Machine-learning estimates, not calculations

TaGe2(0001)/Th2N2Te(102); ML-r²SCAN+rVV10 (remark: this method failed a lab check: work of separation); work of separation: 1.34 J/m²
W5Si3(101)/Mo2C(010); ML-r²SCAN+rVV10; work of separation: 5.5 J/m²
Ti3InN(100)/ZrNi3(10-10); ML-r²SCAN+rVV10; work of separation: 3.99 J/m²
Nb(110)/HoTl(111); ML-r²SCAN+rVV10; work of separation: 2.72 J/m²
Ti(10-11)/YTaO4(010); ML-r²SCAN+rVV10 (remark: this method failed a lab check: work of separation); work of separation: 2 J/m²
P-6m2 WN(0001) on I4/mcm CoSn2(100); ML-r²SCAN+rVV10; work of separation: 2.8 J/m²
Ce(111)/Mo-terminated Mo3Si(001); ML-r²SCAN+rVV10 (remark: this method has passed no lab check, and failed one on pairs that react); work of separation: 3.42 J/m²
PdCoO2(0001)/NaBr(110); ML-r²SCAN+rVV10 (remark: this method failed a lab check: work of separation); work of separation: 1.1 J/m²
β-W(100)/Nd2O2S(0001); ML-r²SCAN+rVV10 (remark: this method failed a lab check: work of separation); work of separation: 2.07 J/m²
V2AlC(0001)/LiH(100); ML-r²SCAN+rVV10 (remark: this method failed a lab check: work of separation); work of separation: 1.61 J/m²
HoHg(110)/VP(10-10); ML-r²SCAN+rVV10; work of separation: 2.29 J/m²
Pbam Y4C5(010) on Fddd TiSi2(010); ML-r²SCAN+rVV10; work of separation: 2.46 J/m²
YAg(110)/BaPbO3(001); ML-r²SCAN+rVV10 (remark: this method failed a lab check: work of separation); work of separation: 4.78 J/m²
As(0001)/Zr2InN(0001); ML-r²SCAN+rVV10; work of separation: 2.83 J/m²
SmRh(110)/YCu5(0001); ML-r²SCAN+rVV10; work of separation: 2.94 J/m²
ZrSe2(0001)/Sm2O2S(01-11); ML-r²SCAN+rVV10; work of separation: 0.37 J/m²
CuZn(110)/La2SiO5(100); ML-r²SCAN+rVV10 (remark: this method failed a lab check: a work of adhesion's change between two substrates); work of separation: 0.84 J/m²
Sc(0001) on Ta-ended TaN(0001) (ε-TaN structure); ML-r²SCAN+rVV10 (remark: this method has passed no lab check, and failed one on pairs that react); work of separation: 4.28 J/m²
CaO(100)/LaNbO4(110); ML-r²SCAN+rVV10; work of separation: 0.81 J/m²
AlSb(110)/AlTaO4(010); ML-r²SCAN+rVV10; work of separation: 0.74 J/m²
Fm-3m Rh(111) on P3121 BiPO4(0001); ML-r²SCAN+rVV10 (remark: this method failed a lab check: work of separation); work of separation: 1.08 J/m²
Ru7B3(10-10)/CaHBr(001); ML-r²SCAN+rVV10 (remark: this method failed a lab check: work of separation); work of separation: 0.49 J/m²
Cu(111)/TiRu(110); ML-r²SCAN+rVV10; work of separation: 3.81 J/m²
NbAs(103)/TiTc(111); ML-r²SCAN+rVV10; work of separation: 3.52 J/m²